Formula, Symmetry, Theory, A^U
Cu2Ca3As4, #25, ML-r2SCAN, 0.8
Ga3Y10Sb3, #189, ML-r2SCAN, 0.06
TiDyGe, #129, ML-r2SCAN, 0.5
AlMn3N, #221, ML-r2SCAN, 0.28